Estimates, from a fitted model

For each compound: ML-estimated optical dielectric constant; ML-estimated band gap [eV]; ML-estimated highest optical phonon frequency [cm⁻¹]
Ba3 Fe1 Nb2 S9 | 7.6 0.90 423
Li2In2EuSe5 | 6.0 2.05 301
LiI$_{0.5}$Cl$_{0.5}$ | 3.30 6.66 209
In1 S3 Tb1 | 7.1 1.73 341
F6 Mg1 Si1 | 1.81 11.45 736
Ba3 Sb2 | 10.0 0.81 132
Ge$_{0.8}$Fe$_{0.2}$Te | 38.6 0.48 195
La$_{0.69}$Y$_{0.31}$VO$_{4}$ | 4.02 3.38 892
Mg$_{2}$Sn$_{0.8}$Si$_{0.2}$ | 15.5 0.41 252
Cd2 Ga1 Te5 | 9.5 1.16 206
Cl1 P1 Zr1 | 7.2 1.40 373
La6ScSb2Mo2O24 | 4.25 3.09 844
HfS$_{1.58}$O$_{0.42}$ | 6.7 2.47 514
Y3AuO6 | 4.50 2.73 672
NaCl0.96Br0.04 | 2.35 8.17 178
Li$_{2}$Cu$_{0.37}$Ni$_{0.555}$Fe$_{0.05}$O$_{2}$ (Immm, orthorhombic) | 3.77 2.05 737